crystal & space group & functional & remark & predicted band gap [eV] \\
\hline
MgNiO$_{3}$ & C2/m, No. 12 & ML-HSE06 & - & 2.6 \\
AlTa$_{5}$ & P3m1, No. 156 & ML-HSE06 & - & 0.0 \\
Ba2SrNb6O18 & P-1 & ML-HSE06 & - & 4.4 \\
SrDyAlO4 & I4mm & ML-DD-RSH-CAM with spin-orbit coupling & 4f levels left out & 6.5 \\
Ra$_{2}$NdInTe$_{5}$ & Cmc2$_{1}$, No. 36 & ML-HSE06 & 4f levels left out & 1.3 \\
Sr5Ga3F19 & I4cm & ML-HSE06 & - & 8.2 \\
BaTm$_{6}$Zn$_{3}$O$_{13}$ & Cm, No. 8 & ML-HSE06 & 4f levels left out & 4.6 \\
Ag2MgGeS4 & R32 & ML-DD-RSH-CAM with spin-orbit coupling & - & 3.0 \\
Nd$_{2}$PdO$_{5}$ & Pnma, No. 62 & ML-HSE06 & 4f levels left out & 2.1 \\
CaZnSiO$_{4}$ & Pnma, No. 62 & ML-HSE06 & - & 5.2 \\
ScInHfS$_{5}$ & R3m, No. 160 & ML-HSE06 & - & 2.0 \\
NaCaSi4 & R3m & ML-HSE06 & - & 0.0 \\
Al$_{3}$CrS$_{6}$ & R$\bar{3}$, No. 148 & ML-HSE06 & - & 2.4 \\
LaCrW$_{2}$O$_{8}$ & P$\bar{1}$, No. 2 & ML-HSE06 & - & 1.3 \\
Ce$_{2}$NHCl$_{2}$ & Ibam, No. 72 & ML-HSE06 & - & 3.0 \\
Zn$_{4}$In$_{3}$GaP$_{4}$Te$_{4}$ & P1, No. 1 & ML-G0W0 with spin-orbit coupling & - & 1.8 \\